Estimated by a model fitted to DFT

crystal, symmetry, case, functional, result
zinc-blende ZnS, -, Ge on Zn's site next to P on Zn's site, estimated HSE06, charge-conserving binding energy for Ge_Zn(+2) + P_Zn(+1) → Ge_Zn–P_Zn(+3) -0.65 eV
4H-SiC, P63mc, nearest-neighbour pair of a single Te atom replacing C and W at a site normally held by C, surrogate HSE06, binding energy (Fermi level at the valence band's top) -1.49 eV
c-Si, -, Cr_Si substitution paired with a F atom at an interstitial site, ML-estimated HSE06, binding energy (positive if they attract) (between neutral defects) 1.19 eV
wurtzite GaN, -, F_N-Cu_i complex, ML-HSE06, fixed-charge binding energy (q = -1) 1.23 eV
zinc-blende GaAs, -, Ge substituting for Ga and one B atom in place of a host Ga atom on neighbouring sites, ML-HSE06, pair binding energy at total charge +1 -0.03 eV
alpha-quartz GeO2, P3121, S_O substitution next to a K interstitial, estimated HSE06, binding energy (positive if they attract) (between neutral defects) 0.33 eV
cubic BN, -, V_N vacancy beside I in place of one N atom, estimated HSE06, binding energy with the Fermi level at the conduction band's bottom 2.9 eV
"SiGe, ordered as zinc blende (the real alloy is random)", -, single Pd atom replacing Si adjacent to the Si vacancy, ML-predicted HSE06, reaction energy gain for Pd_Si(0) + v_Si(0) → Pd_Si–v_Si(0) 0.68 eV
α-quartz SiO2, -, 1NN complex of a single Na interstitial with Sc substituting for Si, ML-predicted HSE06, fixed-charge binding energy for Sc_Si(-1) + Na_i(-1) → Sc_Si–Na_i(-2) 0.07 eV
bixbyite In2O3, -, La on In's site next to Y on In's site, ML-HSE06, "binding energy, neutral complex from neutral partners 0.02 eV"
HfO2, Pca21, Cu atom at an interstitial site beside a Mo atom occupying a Hf site, ML-predicted HSE06, fixed-charge binding energy for Mo_Hf(-1) + Cu_i(0) → Mo_Hf–Cu_i(-1) 1.07 eV
β-Si3N4, -, "aluminum at a silicon site next to an extra, interstitial oxygen atom", ML-HSE06, binding energy of the +1 complex 0.81 eV
2H-AlN, -, single C atom replacing Al adjacent to the Li_Al substitutional defect, estimated HSE06, binding energy (Fermi level at mid-gap) 1.67 eV
alpha-Al2O3, R-3c, single Hf atom replacing Al and the B_Al substitutional defect on neighbouring sites, ML-estimated HSE06, stabilization energy of the pair in B_Al(+1) + Hf_Al(+1) → B_Al–Hf_Al(+2) 0.15 eV
bulk 2H-WS2, -, interstitial Cl atom adjacent to Mg occupying one W site, ML-estimated HSE06, complex binding energy with E_F at the valence band's top 1.47 eV
"Hf0.5Zr0.5O2 in hafnia's polar orthorhombic form, with Hf and Zr in alternate (001) planes", -, V_O vacancy beside Ge on the Zr site, ML-HSE06, binding energy (positive if they attract) (Ge_Zr(0) + v_O(0) → Ge_Zr–v_O(0)) 1.68 eV
zinc-blende GaP, -, Be-on-Ga substitution next to one Ni atom in an interstitial position, estimated HSE06, pair binding energy (Be_Ga(-1) + Ni_i(0) → Be_Ga–Ni_i(-1)) 0.25 eV
2H-WSe2, -, interstitial H next to interstitial Li, estimated HSE06, "complex binding energy, H_i(0) + Li_i(+1) + e⁻ → H_i–Li_i(0) 0.28 eV"
C, Fd-3m, "iron interstitial paired with an extra, interstitial lithium atom", ML-predicted HSE06, defect-pair binding energy for Fe_i(0) + Li_i(0) → Fe_i–Li_i(0) 2.54 eV
zinc-blende InP, -, complex of substitutional Sn on the In sublattice and a Mn_i interstitial, ML-estimated HSE06, stabilization energy of the pair in Sn_In(+1) + Mn_i(0) → Sn_In–Mn_i(+1) 0.05 eV
monoclinic ZrO2, P21/c, nitrogen in place of one oxygen atom next to a Cu_i interstitial, ML-estimated HSE06, binding energy (positive if they attract) (N_O(-1) + Cu_i(-1) → N_O–Cu_i(-2)) 0.15 eV
orthorhombic Si2N2O, -, Y on Si's site next to a vacancy of O, ML-estimated HSE06, charge-neutral pair binding energy 2.65 eV
anatase TiO2, -, first-neighbour pair formed by the C_i defect and interstitial Na, ML-estimated HSE06, binding energy in the neutral charge state 0.43 eV
diamond-cubic Ge, Fd-3m, Ga on the Ge site paired with an O interstitial, ML-estimated HSE06, Fermi-level-dependent binding energy at the valence band's top 0.12 eV